cubic ZnS(111)A/CuSbS₂(001) interface
functional: ML-r²SCAN+rVV10 with HSE06 band edges
valence band offset of ZnS with respect to CuSbS₂: -0.49 eV

SnO₂(100)/InGaN₂(010) [wurtzite (10-10)] interface, fit 2
functional: ML-r²SCAN+rVV10 with HSE06 band edges
valence band offset of SnO₂ with respect to InGaN₂: -1.85 eV